Estimated by a model fitted to DFT

| crystal | method | work of separation [J/m²] |
|---|---|---|
| P6₃/mmc Ta₂GaC (0001)/Fm3̄m TiC (100) interface | ML-r2SCAN+rVV10 | 4.3 |
| P6₃/mmc MgMoN₂ (101̄0)/P6₃mc ZnO (112̄0) interface | ML-r2SCAN+rVV10 | 1.1 |
| P3̄m1 MgBe₂N₂ (0001)/R3̄m Bi₂Te₃ (0001) interface | ML-r2SCAN+rVV10 | 0.3 |
| P2₁/c Sr₂B₂O₅ (001)/Ia3̄ Dy₂O₃ (110) interface | ML-r2SCAN+rVV10 | 2 |